These notes report only estimates from a machine-learned model of what the named methods would give, not calculations or measurements. Some random noise has been added.

Method: surrogate r2SCAN+rVV10; property: film-substrate work of separation (including relaxation, with the impurity remaining on the surface where it is more stable); structure: an overlayer of Cu(111) on Ti-ended TiB2(0001) (aluminium diboride structure) with 0.31 ML of Cl at the buried interface (remark: this method has passed no lab check, and failed one on pairs that react); value: 0.42 J/m2.
Density functional theory with surrogate r2SCAN puts the work of separation (relaxed separated slabs minus the joined interface, per unit area, with the impurity on its preferred side) for the NiAl(110)/VSi-ended A15-type V3Si(001) boundary decorated with 9.2e14 P atoms per square centimetre (remark: not checked against measurements) at about 1.2 J/m2.
At the surrogate HSE06 level, the pair binding strength (energy by which the neutral pair lies below its separate neutral constituents) for one Ru atom in place of a host Si atom adjacent to the Ta interstitial in SiGe, ordered as zinc blende (the real alloy is random) is about 1.4 eV.
Using surrogate HSE06, we find that the neutral-pair binding energy (positive when the pair is more stable than its separate neutral parts) for an extra Sc atom between lattice sites directly beside an extra W atom between lattice sites in Si is 1.1 eV.
Surrogate HSE06 binding energy (cost of moving the two defects far apart, all species neutral) for a pair of adjacent defects in θ-Al2O3 comprising P at a site normally held by O and Bi at a site normally held by O: 1.2 eV.
If surrogate HSE06 is used for the nearest-neighbour configuration of the Ti interstitial and substitutional F on the S site in WS2 (P63/mmc) (remark: all defects neutral), the resulting pairwise binding energy is about 1.64 eV.
For reference, the surrogate r2SCAN bulk-to-interface segregation energy for the LaSi/Ge(110) interface with an extra B atom between lattice sites (remark: an idealized interface) is -1.68 eV.
The interface segregation energy (referenced to the dopant inside the semiconductor, negative if the best interface site attracts it) that surrogate r2SCAN assigns to S occupying one Si site sitting between the VGe2 (CrSi2 type) film and the Si(111) surface (remark: an idealized interface) is -2.3 eV.
With the surrogate r2SCAN functional, the interfacial work of separation for the Rh(111)/zabuyelite-type Li2CO3(001) interface after the addition of Cl at 9.7 atoms per nm² (remark: not checked against measurements) works out to about 0.07 J/m².
Evaluating the binding energy (energy released when two neutral defects form a neutral pair) for Au substituting for Si as a nearest neighbour of the Au-on-Ge substitution in SiGe with surrogate HSE06 gives about 0.78 eV.
The value we adopt for the surrogate HSE06 pairwise binding energy of 4H-SiC containing one Y atom in place of a host Si atom and substitutional Ni on the Si site as nearest neighbours (remark: all defects neutral) is 0.8 eV.
Q: What is the surrogate HSE06 binding energy of the added interstitial for a monovacancy with two Te substituted in its first shell in germanium after capturing one Ru atom in an interstitial position (remark: all defects neutral)? A: 2.41 eV.
The surrogate HSE06 neutral-pair binding energy for a substitutional Fe atom immediately neighbouring Zn at a site normally held by Ge in germanium is about 0.1 eV.
When interstitial Cr at an interface site in the Mo3Si (A15)/Si(110) stack (remark: an idealized interface) is treated with surrogate r2SCAN, the interfacial dopant segregation energy is -2.14 eV.
When Al-ended AlB2(0001) (aluminium diboride structure) covered first with 1.4e14 P atoms per square centimetre and then with In(101) (remark: this method has passed no lab check, and failed one on pairs that react) is treated with surrogate r2SCAN+rVV10, the work of adhesion (energy per area to part the interface into relaxed surfaces, leaving the impurity where the energy is lower) is 1.0 J/m².
The surrogate r2SCAN+rVV10 prediction for the work of adhesion (energy per area to part the interface into relaxed surfaces, leaving the impurity where the energy is lower) of Re(0001) deposited over F at 0.27 monolayer coverage on MoSi2(001) (molybdenum disilicide structure) (remark: this method has passed no lab check, and failed one on pairs that react) is 2.1 J/m².
